Estimates, from a fitted model

Columns: ML-estimated band gap [eV]; ML-estimated formation enthalpy [eV atom⁻¹]; ML-estimated thermal conductivity [W/m·K]; ML-estimated highest optical phonon frequency [THz]
PtO0.05Se1.95: 0.94 -0.36 4.37 7.93
Nb4Ni2SnPb2Se15: 0.74 -0.68 0.90 8.98
Eu3Sb2S4F4: 1.69 -2.43 2.40 11.4
Mn0.27Zn0.73GeN2: 2.85 -0.37 11.4 24.5
Ca10C1.28Ge14.72B6O51: 5.54 -2.50 2.10 38.4
magnesium copper selenide Mg3CuSe4: 2.09 -1.14 2.72 8.92
lanthanum scandium selenide LaScSe3: 1.33 -2.10 1.29 7.82
Ho4Sn(SeO)4: 1.24 -2.68 1.61 16.2
Sr5(Ga2Se5)2: 2.26 -1.55 0.88 8.19
gallium indium arsenide Ga0.22In0.78As: 0.54 -0.31 8.6 7.24
Ga1.78Al0.22GeTe: 1.07 -0.30 3.21 11.0
K2Fe(CuS2)2: 0.95 -0.82 2.13 11.6
Ba2Co2PbSe2O3: 1.14 -1.69 1.31 14.5
KGe2P3 [No. 15]: 1.44 -0.30 5.7 12.6
HfS1.93Te0.07: 1.63 -1.74 5.0 9.98
Pb2SbS1.05Se0.95Cl3 [No. 63]: 1.98 -0.81 0.498 9.18